# Estimates from a network trained on simulations for real and hypothetical materials

ML-r2SCAN+rVV10 gives Ba2Li2MgSb2H2 [Cm] an electron effective mass along the c axis of 0.7 m₀.